Estimates, from a fitted model

For each compound: ML-estimated a-axis lattice constant [nm]; ML-estimated isotropic shear modulus [GPa]
Eu1 H3 Na1 (Pm-3m, no. 221) 0.4183 24
Be2 Ga2 S5 (P-3m1, no. 164) 0.3538 33
B1 Ga2 N2 (P4/mbm, no. 127) 0.5353 69
SSn3 (Pm-3m) 0.4465 18
Cs1 F6 Fe1 Rb2 (Fm-3m, no. 225) 0.910 15
C12 Mg7 Mn8 Y21 (Fm-3m, no. 225) 0.821 50
Ni0.16Ag0.84 (Fm-3m, no. 225) 0.4511 35
Co2Fe0.39Cr0.61Si (Fm-3m, no. 225) 0.5721 100
Li2CrSe4 (R-3) 0.952 9
ErRh6Sn5 (R-3m) 0.663 63
Gd1.2Nd0.8Hf2O7 (Fd-3m, no. 227) 1.061 90
NiSb0.49As0.51S (P213, no. 198) 0.5956 55
O8 Ti1 W2 (P213, no. 198) 0.925 32
Na2 Pb2 S3 (R-3m, no. 166) 0.5103 17
Cl12 Ga3 In5 (R-3c, no. 167) 1.103 6.0
La0.75Sr0.25Fe0.29Ni0.71O3 (R-3c) 0.5222 68